Surrogate-model predictions (not first-principles results):

ML-HSE06 run on CsNd2CuS4 [Cmcm] finished: refr. index = 2.35
ML-HSE06 run on antimony(III) oxide [P31c] finished: refr. index = 2.10
ML-r2SCAN run on Ba5V4P6Pd5O40 [P-1] finished: refr. index = 2.06
ML-HSE06 run on Ba2Ni3F10 [C2/m] finished: refr. index = 1.569
ML-HSE06, of the electrons alone, at long wavelengths run on Sc2Sn2O7 [C2/m] finished: refr. index = 1.85
ML-r²SCAN and r²SCAN+rVV10 run on K3NaDy4Te16 [P321] finished: refr. index = 3.21
ML-HSE06 run on Ra2SrIn9MoO18 [P-1] finished: refr. index = 2.02
ML-r²SCAN+U and HSE06 run on K2Li2HfMn2O6 [Cccm] finished: refr. index = 1.81
ML-r²SCAN and r²SCAN+rVV10 run on BaAl2Te2Se2 [Cccm] finished: refr. index = 2.33
ML-HSE06 run on Ra4Ca2Ga8PdO19 [P-1] finished: refr. index = 1.83
ML-HSE06 run on Zr12SnTa2W2O36 [C2] finished: refr. index = 2.21
ML-r²SCAN and HSE06 run on Sr2Ga(CO3)2F3 [Pbcn] finished: refr. index = 1.583
ML-r2SCAN run on H5C7SeSO5 [R-3] finished: refr. index = 1.79
ML-HSE06 run on BaCaGa4O8 [Imm2] finished: refr. index = 1.79
ML-r²SCANh, of the electrons alone, at long wavelengths run on stannite-type Cu2CdGeTe4 finished: refr. index = 3.41
ML-r2SCAN run on LuScIn2O6 [C2] finished: refr. index = 2.04